Surrogate-model predictions

Vacancy-assisted diffusion of substitutional La on Si sites in silicon carbide in P63mc (4H, charge state -1) was studied in surrogate r2SCAN, where its migration barrier equals 4.5 eV.
The Zn-Ga pair (Zn_Al–Ga_O) in theta-aluminum oxide in C2/m was studied in estimated HSE06, where its binding energy (positive if they attract) (Fermi level at mid-gap) equals 1.25 eV.
The Ta-B pair (Ta_Al–B_Al) in aluminum nitride was studied in ML-estimated HSE06, where its binding energy (positive if they attract) (B_Al(0) + Ta_Al(+1) → B_Al–Ta_Al(+1)) equals 0.36 eV.
The Se-Be pair (Se_O–Be_Hf) in monoclinic hafnia was studied in ML-estimated HSE06 (remark: shallow levels aren't counted), where its transition level above valence band (+6/+4) equals 0.48 eV.